A fitted model's guesses for possibly hypothetical materials (not simulated directly)

Calculations on Sc₂MnZn₆Ni₆Bi₃ (space group C2/m, no. 12) with ML-r²SCAN yield an electrical resistivity at 300 K of 46.2 μΩ-cm.
Calculations on a (11̄0)-oriented triclinic Ag₂Mo₂O₇ surface with ML-r²SCAN yield a surface energy per unit area of 0.35 J m⁻².
With ML-HSE, we obtain for cesium neodymium sulfide (CsNdS₂) (space group R3̄m, no. 166) (remark: 4f levels left out) an estimated electronic band gap of 2.98 eV.
Calculations on sodium lithium sulfide (NaLiS) (space group P4/nmm, no. 129) with ML-r2SCAN and r2SCAN+rVV10 yield a static relative permittivity of 8.5.
Calculations on the neutral O vacancy (VO) in cadmium magnesium tin oxide (CdMg₂Sn₃O₉) (space group C2, no. 5) (O-rich) with ML-r²SCAN yield a defect formation enthalpy ΔHf of 4.10 eV.
Calculations on the Fe(110)/Si₂N₂O(010) interface with ML-r2SCAN+rVV10 (remark: this method failed a lab check) yield a work of separation (WoS) of 2.71 J m⁻².
With ML-r²SCAN, we obtain for the (116) facet of strontium magnesium copper silicide (SrMgCuSi₂) (space group I4̄m2, no. 119) a DFT-r2SCAN adsorption energy of atomic oxygen of -1.69 eV.
Calculations on the neutral Sr vacancy (VSr) in Sr-La-In compound Sr₂La₄In₃ (space group Cmce, no. 64) (Sr-rich) with ML-GGA-PBEsol yield a defect formation enthalpy ΔHf of 1.48 eV.
Calculations on ruthenium gallium phosphide (Ru₂GaP₂) (space group I4/mmm, no. 139) with ML-r2SCAN+rVV10 yield a rigidity modulus of 62 GPa.
With ML-GGA-PBEsol, we obtain for the (001) facet of strontium rhodium germanide (SrRh₂Ge₂) (space group I4/mmm, no. 139) a vacuum work function of 1.79 eV.
With ML-r²SCAN, we obtain for a (100)-oriented LiClO₃ surface (space group Pna2₁, no. 33) (from the bulk band edges) an ionisation energy of 7.71 eV.
Calculations on ScAs on InAlP2(001) with ML-r²SCAN yield an interfacial energy of 0.42 J m⁻².
Calculations on amorphous Ga41Sn33In15Zn11 oxide with ML-r²SCAN (remark: a learned potential made the glass) yield a low-frequency dielectric constant of 13.8.
Calculations on an amorphous SiO₂/HfO₂ stack with an oxide layer whose cations are 50% lutetium and 50% scandium with ML-r²SCAN (remark: a learned potential made the glass; this method failed a lab check; the HfO2 is largely crystalline) yield a Vt shift of -0.188 V.
Calculations on the (010) facet of barium molybdenum oxide (Ba₅Mo₂O₁₀) (space group Cc, no. 9) (from the bulk band edges) with ML-r2SCAN+U yield an ionisation energy of 2.31 eV.
With ML-r²SCAN, we obtain for Ta6Nb4At16O5F24 (space group C2/m) a CBM effective mass of 6.1 m0.
With ML-r2SCAN+rVV10, we obtain for LiHgGaGeP4 (space group I-4) an estimated electronic band gap of 1.25 eV.
Calculations on InZn2 (space group P63/mmc) with ML-r²SCAN yield a rigidity modulus of 21.8 GPa.
With ML-r²SCAN, we obtain for the Mg-Ru-Ga compound MgRu₆Ga₅ (space group Immm, no. 71) an unscreened plasma frequency of 5.68 eV.
Calculations on a dilute In solute in W (space group Im-3m) with ML-r²SCAN yield an enthalpy of dissolution of the solute from its elemental form of 1.98 eV.
Calculations on the cubic Mo₃Ga(100)/hexagonal MoSe₂(0001) interface with ML-r2SCAN+rVV10 (remark: this method failed a lab check) yield a work of interfacial separation of 1.31 J m⁻².
Calculations on the W(111)/single-layer WSe₂ contact with ML-r2SCAN+rVV10 yield an energy per unit area to separate the interface into unrelaxed slabs of 1.34 J m⁻².
With ML-HSE06 with spin–orbit coupling, we obtain for MgS0.75Se0.125Te0.125/In0.5Ga0.5As on Ge(110) (remark: this method failed a lab check) a conduction band discontinuity ΔEc (positive if higher in In₀.₅Ga₀.₅As) of -0.79 eV.
With ML-r²SCAN, we obtain for the (101) facet of lanthanum rhodium antimonide (La₅Rh₂Sb) (space group I4/mcm, no. 140) a surface energy per unit area of 0.80 J m⁻².